ML estimates for known or invented materials (not first-principles results)

[ML-DFT-r2SCAN] In₃Sc₇ in P1̄, no. 2: plasma frequency = 1.49 eV
[ML-DFT-r2SCAN] Ni4SbPdRu4Pt in R-3m: plasma frequency = 3.88 eV
[ML-DFT-r2SCAN] AcLa8Tb3Ir24 in I4: plasma frequency = 1.94 eV
[ML-DFT-r2SCAN] CaLa3Co6Cu6Ag3 in Pn-3m: plasma frequency = 2.49 eV
[ML-r²SCAN+rVV10] Sc₆Te₂₀Y₉ in P321, no. 150: plasma frequency = 1.74 eV
[ML-r²SCAN+U+rVV10] Cr₃Hf₁₀K₄ in I4/mmm, no. 139: plasma frequency = 2.15 eV
[ML-DFT-r2SCAN] Ca₅Rh₂ in C2/c, no. 15: plasma frequency = 2.46 eV
[ML-DFT-r2SCAN] AlGa₂Ge₆Nb₁₅ in C2/m, no. 12: plasma frequency = 2.42 eV